Estimates for ideal, clean interfaces

{"formula": "HfSe₂(0001)/tetragonal PbTiO₃(100) junction", "xc": "ML-r2SCAN+rVV10", "work of separation [J/m²]": 0.39}